# Neural-network predictions for known or invented materials

According to ML-r²SCAN+rVV10 with HSE06 band edges, P-3m1 Sb2Te(0001) on I41/amd In2S3(001) (remark: this method failed a lab check) has an electron injection barrier of 0.2 eV.

At the ML-r²SCAN+rVV10 with HSE06 band edges level, cubic Pt(100) on hexagonal MoTe2(0001) (remark: this method failed a lab check) shows an electron injection barrier of 0.6 eV.

At the ML-r²SCAN+rVV10 with HSE06 band edges level, orthorhombic Pd7Se4(010) on orthorhombic CrSBr(001) (remark: this method failed a lab check) shows an electron injection barrier of 0.3 eV.

At the ML-r²SCAN+rVV10 with HSE06 band edges level, Fm-3m Al(100) on Pnma YScO3(001) (remark: this method failed a lab check) shows an electron injection barrier of 2.2 eV.

At the ML-r²SCAN+rVV10 with HSE06 band edges level, Fm-3m Au(100) on Pnma LaScO3(100) (remark: this method failed a lab check) shows an electron injection barrier of 3.1 eV.

According to ML-r²SCAN+rVV10 with HSE06 band edges, Pm-3m ScAl3(111) on Fm-3m BaO(100) (remark: this method failed a lab check) has an electron injection barrier of 0.2 eV.

At the ML-r²SCAN+rVV10 with HSE06 band edges level, hexagonal RhTe(10-11) on trigonal SrMg2Sb2(0001) (remark: this method failed a lab check) shows an electron injection barrier of 0.9 eV.

According to ML-r²SCAN+rVV10 with HSE06 band edges, orthorhombic Nb3B4(001) on orthorhombic ZnSiN2(010) (remark: this method failed a lab check) has an electron injection barrier of 2.2 eV.

At the ML-r²SCAN+rVV10 with HSE06 band edges level, hexagonal Ru(0001) on tetragonal YVO4(110) (remark: this method failed a lab check) shows an electron injection barrier of 0.5 eV.

At the ML-r²SCAN+rVV10 with HSE06 band edges level, monoclinic CuAl(10-1) on cubic MgSe2(100) (remark: this method failed a lab check) shows an electron injection barrier of 1.7 eV.

At the ML-r²SCAN+rVV10 with HSE06 band edges level, cubic HoTe(100) on Nd2GeO5(10-1) (C2/c) (remark: this method failed a lab check; 4f levels left out) shows an electron injection barrier of 0.8 eV.

At the ML-r²SCAN+rVV10 with HSE06 band edges level, tetragonal Nb3Si2(100) on tetragonal Ba4Sb2O(001) (remark: this method failed a lab check) shows an electron injection barrier of 0.1 eV.

At the ML-r²SCAN+rVV10 with HSE06 band edges level, hexagonal C(0001) on hexagonal Si3N4(10-10) (remark: this method failed a lab check) shows an electron injection barrier of 3.6 eV.

According to ML-r²SCAN+rVV10 with HSE06 band edges, cubic NdSe(100) on rhombohedral MoS2(0001), lattice match 2 (remark: this method failed a lab check; 4f levels left out) has an electron injection barrier of 0.4 eV.

According to ML-r²SCAN+rVV10 with HSE06 band edges, trigonal PdTe2(0001) on triclinic HfZrO4(001) [baddeleyite (001)] (remark: this method failed a lab check) has an electron injection barrier of 2.1 eV.

According to ML-r²SCAN+rVV10 with HSE06 band edges, orthorhombic NiSb2(110) on tetragonal ZrO2(100) (remark: this method failed a lab check) has an electron injection barrier of 1.9 eV.